Estimates for ideal, clean interfaces

[ML-predicted r2SCAN+rVV10] Fm-3m HfB12(100) on Pm-3n W(100): work of separation = 7.66 J/m²